A fitted model's guesses for real and hypothetical materials (not first-principles results).

compound; theory; remark; φ_Bn [eV]
film of cubic PrB6(111) on trigonal GaAsO4(0001), lattice match 2; ML-r2SCAN+rVV10 with HSE06 band edges; "this method failed a lab check; 4f levels left out"; 0.4
film of orthorhombic LaRh(010) on monoclinic ZnSiO3(010); ML-r2SCAN+rVV10 with HSE06 band edges; this method failed a lab check; 1.1
film of cubic PtAl(100) on orthorhombic Bi2S3(100); ML-r2SCAN+rVV10 with HSE06 band edges; this method failed a lab check; 0.0
film of cubic TiW(110) [bcc (110)] on cubic CdSe(110); ML-r2SCAN+rVV10 with HSE06 band edges; this method failed a lab check; -0.5